# ML estimates for possibly hypothetical materials (not first-principles results)

Within ML-r2SCAN meta-GGA, the (110) surface of Sc2AgIr (space group Fm-3m) is found to have a surface energy of 1.38 J/m2.